crystal; space group; system; functional; remark; result
La2Gd6SnO14; Pnma; -; ML-r2SCAN and HSE06; -; static dielectric constant ε0 19.2
Pd8Sn2Te; C2/c; neutral tellurium-site vacancy, Te-rich limit; ML-r2SCAN meta-GGA; -; E_f 2.25 eV
HfGe2 on BeTe(001); -; -; ML-r2SCAN meta-GGA; -; interfacial energy σ 0.40 J m-2
a-HfO2 covered by Rh3Ta; -; -; ML-r2SCAN meta-GGA; "a learned potential made the glass; this method failed a lab check"; Φm,eff 4.36 eV